Machine-learning estimates, not calculations

diamond cubic Si (Fd-3m), vanadium (V, which isn't a vacancy) on Si's site next to interstitial Ni by ML-HSE06 -> pair binding energy for vanadium_{Si}′ + Ni_{i}^× ⇌ (vanadium_{Si}–Ni_{i})′ (isolated defects minus complex) 0.3 eV
β-Ga2O3 (C2/m), P-on-Ga substitution next to one N atom in place of a host O atom by ML-HSE06 -> binding energy, neutral complex from neutral partners 2.31 eV
ferroelectric orthorhombic HfO2, Lu substituting for Hf next to Lu on the Hf site by surrogate HSE06 -> binding energy at E_F = the host's own trapped hole's level 0.69 eV
rhombohedral LaAlO3 (R-3c), Br_O-Fe_Al pair by ML-predicted HSE06 -> binding energy in the neutral charge state 2.37 eV